Within ML-r2SCAN, SeSr in Cmcm, #63 is found to have a vibrational free energy at 1000 K of -479 meV/atom.
Within ML-r2SCAN+rVV10, KAg3TeSe in P-1, #2 is found to have a vibrational free energy at 1000 K of -573 meV/atom.
Li8YBe7F25 in Imma was studied in ML-r2SCAN, where its vibrational free energy at 1000 K equals -194 meV/atom.
Within ML-r2SCAN+U, KRb3Sn4F12 in P1 is found to have a vibrational free energy at 1000 K of -424 meV/atom.
Within ML-r2SCAN, Sc3Co2 in P-3m1 is found to have a vibrational free energy at 1000 K of -373 meV/atom.
scheelite-type AgIO4 was studied in ML-r2SCAN, where its vibrational free energy at 1000 K equals -310 meV/atom.
Mg5O4S in P3m1 was studied in ML-r2SCAN+rVV10, where its vibrational free energy at 1000 K equals -190 meV/atom.
Within ML-r2SCAN+U+rVV10, InTiCl3 in C2/m, #12 is found to have a vibrational free energy at 1000 K of -462 meV/atom.
Within ML-r2SCAN, Ba4ONF2 in P2/m, #10 is found to have a vibrational free energy at 1000 K of -432 meV/atom.
Within ML-r2SCAN+rVV10, ordered Cd0.25Mg0.75Se in P-43m, #215 is found to have a vibrational free energy at 1000 K of -404 meV/atom.
Within ML-r2SCAN, CrV2O8 in C2/c, #15 is found to have a vibrational free energy at 1000 K of -189 meV/atom.
PoBiF5 in P31m was studied in ML-r2SCAN, where its vibrational free energy at 1000 K equals -385 meV/atom.
Within ML-r2SCAN, SrCuPt2O6 in Cmmm, #65 is found to have a vibrational free energy at 1000 K of -207 meV/atom.
Within ML-r2SCAN, SrPtS3 in Cmcm, #63 is found to have a vibrational free energy at 1000 K of -341 meV/atom.
AlGa2SbAs2 in Fm-3m, #225 was studied in ML-r2SCAN, where its vibrational free energy at 1000 K equals -401 meV/atom.
Within ML-r2SCAN, BaPr2In2O7 in P42/mnm, #136 is found to have a vibrational free energy at 1000 K of -292 meV/atom.
Within ML-r2SCAN, Mn3GaSi4 in Pmmm, #47 is found to have a vibrational free energy at 1000 K of -263 meV/atom.
Within ML-r2SCAN, K2Na2ScIn3O8 in R-3m, #166 is found to have a vibrational free energy at 1000 K of -255 meV/atom.
Within ML-r2SCAN, Ir3B2 in P4/mbm, #127 is found to have a vibrational free energy at 1000 K of -302 meV/atom.
Ga2ZnSiSe3S in Cm, #8 was studied in ML-r2SCAN, where its vibrational free energy at 1000 K equals -385 meV/atom.
Bi5Ge2O12 in C2/m, #12 was studied in ML-r2SCAN, where its vibrational free energy at 1000 K equals -280 meV/atom.
MgMn(SeO4)2 in I-4m2 was studied in ML-r2SCAN+U, where its vibrational free energy at 1000 K equals -221 meV/atom.
Within ML-r2SCAN+U, Cd2NiSnO6 in R-3, #148 is found to have a vibrational free energy at 1000 K of -236 meV/atom.
Within ML-r2SCAN, Zn2Nd2Si4O13 in C2/c, #15 is found to have a vibrational free energy at 1000 K of -176 meV/atom.